To the reader: each result here is what a machine-learned model estimates the named functional would give, not a calculation or measurement. Some random noise has been added.

According to surrogate HSE06, the neutral-state binding energy for Hf substituting for Ge with an extra W atom between lattice sites as its nearest neighbour in Ge (Fd-3m) equals 1.4 eV.
Method: surrogate HSE06; property: binding energy (cost of moving the two defects far apart, all species neutral); structure: the Pt-on-Si substitution adjacent to interstitial Nb in SiGe, ordered as zinc blende (the real alloy is random); value: 1.8 eV.
[surrogate HSE06] The binding energy (energy released when two neutral defects form a neutral pair) for substitutional Li on the Ge site directly beside a single C atom replacing Ge in Ge (Fd-3m) is 1.1 eV.
In surrogate HSE06, the pair dissociation energy (energy needed to split the neutral pair into isolated neutral defects) associated with one C atom in place of a host Si atom next to the Mn interstitial in silicon is 0.5 eV.
Method: surrogate HSE06; property: defect-defect binding energy; structure: one N atom in an interstitial position and Mg on a host lattice site side by side in germanium (remark: all defects neutral); value: 1.70 eV.
The surrogate HSE06 result for the neutral complex binding energy of the Sn_Si substitutional defect adjacent to an interstitial Co atom in silicon is about 0.2 eV.
We report the surrogate HSE06 binding energy (drop in energy from two distant neutral defects to one neutral pair) for Ni occupying one Ge site and Na at a site normally held by Si on neighbouring sites in SiGe as 1.6 eV.
For the dopant-decorated vacancy In3GaV in germanium, surrogate HSE06 gives the total complex binding energy (summed formation energies of the neutral constituents minus that of the neutral cluster) as 3.90 eV.
The predicted interstitial trapping energy for a single Mo interstitial bound to the dopant-decorated vacancy Te3V in Ge (remark: all defects neutral), using surrogate HSE06, is 1.49 eV.
